Approximate values from a learned model for materials that may not exist (not calculations):

crystal, symmetry, system, method, remark, result
SrS, No. 194, "(10-10) slab, from the bulk band edges", ML-DFT (r2SCAN), -, IP 4.55 eV
"a-Co–Hf–B (77 at.% Co, 12 at.% Hf and 11 at.% B)", -, -, ML-DFT (r2SCAN), a learned potential made the glass, ρ 9.90 g cm⁻³
bilayer AgBiP2Se6, -, -, ML-r2SCAN+rVV10, this method failed a lab check, work of separation 0.262 J/m²
Mo(110)–fluorite-type NiSi2(110) interface, -, -, ML-r2SCAN+rVV10, this method failed a lab check, work of separation 4.24 J/m²
a-La0.6Al0.4O1.5–4H-SiC interface, -, -, ML-r2SCAN with hybrid band edges, a learned potential made the glass; this method failed a lab check, electron injection barrier 0.71 eV
"Al0.625Ga0.375As0.125Sb0.875/In0.75Al0.25As0.9375Sb0.0625 heterojunction, strained to In0.125Al0.875Sb (001)", -, -, ML-HSE06+SOC, this method failed a lab check, band offset VBM(first layer) − VBM(second layer) 0.23 eV
MoBeC2, No. 33, -, "ML-r2SCAN, quasi-harmonic to first order", -, direction-averaged linear expansion coefficient α_L(300 K) computed with the r2SCAN functional 4.6 ×10⁻⁶ K⁻¹
cubic VN(100)/tetragonal AlInAs2(001) [zincblende (100)] interface, -, -, ML-r2SCAN+rVV10 with HSE06 band edges, this method failed a lab check, n-type Schottky barrier height 0.71 eV
P4/nmm SrTiN2(001) on R3m GeTe(11-20), -, -, ML-r2SCAN+rVV10, this method failed a lab check, work of separation 0.55 J/m²
TaCoGa, P-62m, -, ML-DFT-PBEsol, -, bulk resistivity at room temperature 93 μΩ cm
"non-crystalline Si-Zr-Sr-Al-O-N (cation ratio Si:Zr:Sr:Al = 46:20:20:14, N/(N+O) = 0.44)", -, -, ML-DFT (r2SCAN), a learned potential made the glass, ε(0) 12.0
non-crystalline B0.53Zn0.47Ox, -, -, ML-r2SCAN+rVV10, a learned potential made the glass, ρ 3.73 g cm⁻³
non-crystalline Zr0.73Ba0.27Ox, -, -, ML-r2SCAN+rVV10, a learned potential made the glass, ρ 5.33 g cm⁻³
non-crystalline La0.69Al0.2Si0.11Ox, -, -, an ML model of a learned potential, -, ρ 5.32 g cm⁻³
SrMg2P2, P-3m1, temperature: 300, ML-DFT (r2SCAN), -, r2SCAN-BTE orientationally averaged lattice thermal conductivity at 300 K in the isotopically pure limit 8.4 W/(m K)
ScBr, No. 1, -, ML-r2SCAN+U, -, conduction-band effective mass 1.87 m₀
Mg2SiO4, No. 148, "(10-11) slab, from the bulk band edges", ML-DFT (r2SCAN), -, IP 6.55 eV
amorphous Si69Mg31 oxide, -, -, an ML model of a learned potential, -, ρ 2.40 g cm⁻³
non-crystalline SiTaOx (Si:Ta = 85:15), -, -, ML-DFT (r2SCAN), a learned potential made the glass, ΔE_f -2.93 eV atom⁻¹
Ga2ZnMn4SeS7, No. 2, Vac_S center, ML-r2SCAN with HSE06 band edges, further charges may be stable, (+1/0) CTL above the VBM 0.99 eV
AgCdTlAl2MgS7, No. 2, (1-10) slab, ML-DFT (r2SCAN), -, surface energy 0.42 J/m²
Ge2IrO6, No. 65, -, ML-DFT (r2SCAN), -, orientation-averaged linear expansion coefficient α(300 K) 4.9 ×10⁻⁶ K⁻¹
VCaS2, No. 166, -, ML-hybrid DFT (HSE06), -, clamped-ion dielectric permittivity ε(∞) 5.94
interface between Cu3Hf and a-ZrO2, -, -, ML-DFT (r2SCAN), a learned potential made the glass, unrelaxed work of adhesion 2.49 J/m²
Fm-3m Pb(100) on P213 ZrOS(100), -, -, ML-r2SCAN+rVV10 with HSE06 band edges, this method failed a lab check, n-type Schottky barrier height 1.06 eV
I4/mmm NbPd3(001) on R-3m Sb2Te3(0001), -, -, ML-r2SCAN+rVV10 with HSE06 band edges, this method failed a lab check, n-type Schottky barrier height -0.22 eV
NbYO4, No. 2, "Y–Nb antisite pair, charge: 0", ML-DFT (r2SCAN), -, swap energy ΔE_swap for two nearby atoms 2.03 eV
Tm6TeO12, No. 148, -, ML-DFT (r2SCAN), -, r2SCAN-BTE orientationally averaged lattice thermal conductivity at 300 K in the isotopically pure limit 6.2 W/(m K)
non-crystalline Ga0.39Zn0.26W0.18Ge0.17Ox, -, -, ML-r2SCAN with HSE06's shift, a learned potential made the glass; this method failed a lab check, estimated Tauc optical gap 4.12 eV
amorphous As24Se63Te13, -, -, ML-r2SCAN with HSE06's shift, a learned potential made the glass; this method failed a lab check, estimated Tauc optical gap 1.24 eV
Mg3Be2Cd4Sb4As2, Pmc21, -, ML-hybrid DFT (HSE06), -, estimated band gap E_g 0.67 eV
MgLi2F4, No. 166, -, ML-DFT (r2SCAN), -, K_0 61 GPa